Surrogate-model predictions

formula, theory, remark, W_sep [J/m^2]
Pb(001) on Al2O3(0001) (corundum structure), estimated r²SCAN+rVV10, this method failed a lab check: a work of adhesion's change between two substrates, 0.55
Zn (0001) on a Pd (110) substrate, estimated r²SCAN+rVV10, -, 3.94